Machine-learning estimates, not calculations

Calculations on iodine replacing a carbon atom next to a carbon interstitial in 4H-SiC with surrogate HSE06 (remark: shallow levels aren't counted) yield a transition level above valence band (+3/+1) of 0.54 eV. Calculations on a nearest-neighbor pair of interstitial O and an extra, interstitial Mn atom in polar orthorhombic HfO2 with ML-predicted HSE06 yield a binding energy for all-neutral constituents of 3.03 eV.